Machine-learning estimates for materials that may not exist (not first-principles results):

With ML-r²SCAN+rVV10, we obtain for Al3Sc (111) on a Ta3N5 (110) substrate (remark: this method failed a lab check) an adhesion energy Wad (capped at twice the metal's surface energy) of 1.63 J/m².